Learned estimates of DFT results for possibly hypothetical materials (not calculations):

MgIn3 (Pm-3m), (110) surface; ML-r2SCAN meta-GGA; work function φ 3.96 eV
P63/mmc TaS2(0001) on Fm-3m MgO(100); ML-r²SCAN+rVV10 (remark: this method failed a lab check); ideal work of separation 0.48 J/m²
film of Zr2Cu on AlN (000-1); ML-r2SCAN meta-GGA; interfacial energy 1.46 J/m²
Pd (111) contact to ML GaS; ML-r²SCAN+rVV10; ideal work of separation (unrelaxed) 1.16 J/m²
Hf3Si2 (110) contact to YInO3 (10-10); ML-r²SCAN+rVV10 with HSE06 band edges (remark: this method failed a lab check); n-type Schottky barrier height 0.09 eV
PtTe2 contact to ML WSSe (Se side down); ML-r²SCAN+rVV10 with HSE06 band edges (remark: this method failed a lab check); n-type Schottky barrier height 1.04 eV
rubidium lithium tin oxide (RbLiSn2O3) (R-3m, rhombohedral), (0001) surface plane; ML-r2SCAN meta-GGA; valence band maximum below the vacuum level 2.81 eV
film of ZrIr3 on ZnS (001); ML-r2SCAN meta-GGA; interfacial energy 0.61 J/m²
Ba2HgGe (Fm-3m); ML-r²SCAN+rVV10; heat of formation -0.66 eV/atom
Re (10-10) contact to ML ZrS3; ML-r²SCAN+rVV10; ideal work of separation (unrelaxed) 4.91 J/m²
barium manganese antimonide (BaMn2Sb2) (I4/mmm, tetragonal), at a temperature of 300 K; ML-r2SCAN meta-GGA; lattice thermal conductivity κ_pure of isotopically pure material 2.47 W/(m K)
MgAl2Si4O2 (P6_3/mmc, hexagonal); ML-r²SCAN+rVV10; estimated band gap 0.67 eV
film of VPt on GaP (110); ML-r²SCAN with HSE06 band edges (remark: this method failed a lab check); n-type Schottky barrier height 1.22 eV
V3Ge (111) contact to Sb2Te3 (0001); ML-r²SCAN+rVV10 with HSE06 band edges (remark: this method failed a lab check); n-type Schottky barrier height -0.01 eV
Sb (0001) bonded to Ti2N (101); ML-r²SCAN+rVV10 (remark: this method failed a lab check); ideal work of separation 1.94 J/m²
spinel HgCr2Se4, native Se interstitial (Se_i), Δμ at the growth limit of lowest defect ΔHf; ML-r²SCAN with HSE06 band edges (remark: further charges may be stable); defect formation enthalpy with the Fermi energy at midgap 2.08 eV